* rhombohedral Nb6Pd7 in R-3m, Pd_Nb + Nb_Pd antisite pair, charge: 0: ML-DFT-r2SCAN total energy change on exchanging the positions of two nearby atoms 0.52 eV
* MgMoO4 in P2/c, Mo and Mg on each other's sites, charge: 0: ML-r²SCAN+U total energy change on exchanging the positions of two nearby atoms 3.43 eV
* GeS in R3m, Ge and S on each other's sites, charge: 0: ML-r²SCAN+rVV10 total energy change on exchanging the positions of two nearby atoms 1.95 eV
* Sr3ZrTi2O9 in P-4, Zr and Sr on each other's sites, charge: 0: ML-DFT-r2SCAN total energy change on exchanging the positions of two nearby atoms 2.64 eV
* trigonal MgZnTe2 in P3m1, Zn_Mg + Mg_Zn antisite pair, charge: 0: ML-DFT-r2SCAN total energy change on exchanging the positions of two nearby atoms -0.09 eV
* tetragonal BaCu2Sb2 in P4/nmm, Cu_Sb + Sb_Cu antisite pair, charge: 0: ML-DFT-r2SCAN total energy change on exchanging the positions of two nearby atoms 1.75 eV
* orthorhombic NiRuP2 in Pmn2_1, Ni_Ru + Ru_Ni antisite pair, charge: 0: ML-DFT-r2SCAN total energy change on exchanging the positions of two nearby atoms 0.48 eV
* tetragonal Co2Sn5Ge4Se in I4/mcm, Se_Co + Co_Se antisite pair, charge: 0: ML-DFT-r2SCAN total energy change on exchanging the positions of two nearby atoms 2.69 eV
* rhombohedral CoNi3 in R-3m, Co_Ni + Ni_Co antisite pair, charge: 0: ML-DFT-r2SCAN total energy change on exchanging the positions of two nearby atoms -0.03 eV
* tetragonal MgAgSb in I-4c2, Mg_Ag + Ag_Mg antisite pair, charge: 0: ML-r²SCAN+rVV10 total energy change on exchanging the positions of two nearby atoms 0.47 eV
* monoclinic Sr2Pt2Ga in C2/c, Ga_Pt + Pt_Ga antisite pair, charge: 0: ML-DFT-r2SCAN total energy change on exchanging the positions of two nearby atoms 1.26 eV
* La6Cu5Al in Cmmm, Cu and Al on each other's sites, charge: 0: ML-DFT-r2SCAN total energy change on exchanging the positions of two nearby atoms -0.06 eV
* Ni3In6Pb in Pmmn, Ni and In on each other's sites, charge: 0: ML-DFT-r2SCAN total energy change on exchanging the positions of two nearby atoms 1.74 eV
* triclinic Hf2Zr3Cd6RuO18 in P-1, Zr_Ru + Ru_Zr antisite pair, charge: 0: ML-DFT-r2SCAN total energy change on exchanging the positions of two nearby atoms 0.14 eV
* NbCoB in P4/nmm, Co and Nb on each other's sites, charge: 0: ML-DFT-r2SCAN total energy change on exchanging the positions of two nearby atoms 2.84 eV
* Ba2Ge in Pnma, Ba and Ge on each other's sites, charge: 0: ML-DFT-r2SCAN total energy change on exchanging the positions of two nearby atoms 3.77 eV